Surrogate-model predictions

titanium hydride (101) [I4/mmm]/thallium indium ditelluride (110) [I4/mcm] interface by ML-predicted r2SCAN+rVV10 (remark: this method failed a lab check: work of separation) → work of separation per unit area 0.96 J m⁻²
TmTl(111) [Pm-3m]/Co2FeAl(111) [Fm-3m] interface by ML-predicted r2SCAN+rVV10 → work of separation per unit area 3.31 J m⁻²
Pmc21 AlInN2(110) [wurtzite (10-10)] on Cmcm BaPdS2(010) by ML-predicted r2SCAN+rVV10 → work of separation per unit area 1.64 J m⁻²
nickel nitride (10-11) [P6322]/tin(101) [I41/amd] interface by ML-predicted r2SCAN+rVV10 → work of separation per unit area 3.32 J m⁻²
Pm(0001) [P63/mmc]/ruthenium ditelluride (100) [Pa-3] interface by ML-predicted r2SCAN+rVV10 (remark: this method failed a lab check: work of separation) → work of separation per unit area 2.51 J m⁻²
trinickel phosphide (110) [I-4]/calcium chloride (100) [Pnnm] interface by ML-predicted r2SCAN+rVV10 (remark: this method failed a lab check: work of separation) → work of separation per unit area 0.57 J m⁻²
Fm-3m InTe(100) on Pnma NiSi(001) by ML-predicted r2SCAN+rVV10 → work of separation per unit area 1.3 J m⁻²
CuAl(001) [C2/m]/indium phosphide (100) [F-43m] interface by ML-predicted r2SCAN+rVV10 (remark: this method failed a lab check: work of separation) → work of separation per unit area 2.3 J m⁻²
MnIr(101) [P4/mmm]/dinickel germanide (101) [Pnma] interface by ML-predicted r2SCAN+rVV10 → work of separation per unit area 3.67 J m⁻²
titanium dioxide (100) [P42/mnm]/palladium disulfide (001) [Pbca] interface by ML-predicted r2SCAN+rVV10 → work of separation per unit area 0.26 J m⁻²
Ti2AlN(0001) [P63/mmc]/zirconium disulfide (0001) [P-3m1] interface by ML-predicted r2SCAN+rVV10 (remark: this method failed a lab check: work of separation) → work of separation per unit area 2.63 J m⁻²
zirconium(10-11) [P63/mmc]/lutetium(10-10) [P63/mmc] interface by ML-predicted r2SCAN+rVV10 → work of separation per unit area 3.07 J m⁻²
palladium monosilicide (011) [Pnma]/germanium telluride (100) [Fm-3m] interface by ML-predicted r2SCAN+rVV10 (remark: this method failed a lab check: work of separation) → work of separation per unit area 1.14 J m⁻²
Cu3Sn(001) [Pmmn]/strontium sulfide (100) [Fm-3m] interface by ML-predicted r2SCAN+rVV10 (remark: this method failed a lab check: work of separation) → work of separation per unit area 0.73 J m⁻²
Hf5Ge3(10-11) [P63/mcm]/gold(110) [Fm-3m] interface by ML-predicted r2SCAN+rVV10 → work of separation per unit area 3.74 J m⁻²
lanthanum(001) deposited on cubic perovskite-type potassium tantalate (110) by ML-predicted r2SCAN+rVV10 (remark: this method failed a lab check: a work of adhesion's change between two substrates) → interface separation energy 1.74 J m⁻²